Learned estimates of DFT results for real and hypothetical materials (not first-principles results)

Calculations on ScAl(PO4)2 (space group C2) with ML-DFT-r2SCAN yield a magnitude of the hydrostatic piezoelectric coefficient dh of 1.6 pC/N. With ML-r2SCAN+rVV10 and r2SCAN, we obtain for BaAu2SbLaS3 (space group P1) a magnitude of the hydrostatic piezoelectric coefficient dh of 6.9 pC/N. With ML-r2SCAN+rVV10 and r2SCAN, we obtain for SrAg2TiSe3O (space group P1) a magnitude of the hydrostatic piezoelectric coefficient dh of 5.6 pC/N. With ML-r2SCAN+U and HSE06, we obtain for the manganese indium dysprosium fluoride MnInDyF6 (space group P312) a magnitude of the hydrostatic piezoelectric coefficient dh of 0.4 pC/N. With ML-DFT-r2SCAN, we obtain for Cu2CdGeSeO3 (space group Cm) a magnitude of the hydrostatic piezoelectric coefficient dh of 3.7 pC/N. With ML-r2SCAN+rVV10 and r2SCAN, we obtain for NbOI3 (space group C2) a magnitude of the hydrostatic piezoelectric coefficient dh of 24.5 pC/N. Calculations on YGeBO5 (space group P3_1) with ML-DFT-r2SCAN yield a magnitude of the hydrostatic piezoelectric coefficient dh of 0.5 pC/N. Calculations on BeIn2Te2Se2 (space group C2) with ML-r2SCAN+rVV10 and r2SCAN yield a magnitude of the hydrostatic piezoelectric coefficient dh of 0.8 pC/N. With ML-DFT-r2SCAN, we obtain for Zn4BeTe5 (space group I-4m2) a magnitude of the hydrostatic piezoelectric coefficient dh of 0.1 pC/N. With ML-DFT-r2SCAN, we obtain for Cu3Al3SiSe8 (space group P-4) a magnitude of the hydrostatic piezoelectric coefficient dh of 0.0 pC/N. Calculations on ordered Mg0.5Zn0.5S (space group I-42d) with ML-r2SCAN+rVV10 and r2SCAN yield a magnitude of the hydrostatic piezoelectric coefficient dh of 0.0 pC/N. Calculations on the gadolinium molybdenum oxide Gd5Mo2O12 (space group P1) with ML-r2SCAN+U and HSE06 yield a magnitude of the hydrostatic piezoelectric coefficient dh of 1.1 pC/N. Calculations on the strontium calcium molybdenum nitride SrCa2MoN4 (space group Pmn2_1) with ML-DFT-r2SCAN yield a magnitude of the hydrostatic piezoelectric coefficient dh of 9.5 pC/N. Calculations on HgSn(SO4)3 (space group R3c) with ML-DFT-r2SCAN yield a magnitude of the hydrostatic piezoelectric coefficient dh of 0.6 pC/N. Calculations on ordered Hf1.5Ti1.5Si0.5Ge0.5O8 (space group R3) with ML-DFT-r2SCAN yield a magnitude of the hydrostatic piezoelectric coefficient dh of 3.8 pC/N. With ML-r2SCAN+rVV10 and r2SCAN, we obtain for ordered BaTe0.8S0.2 (space group R3m) a magnitude of the hydrostatic piezoelectric coefficient dh of 1.0 pC/N.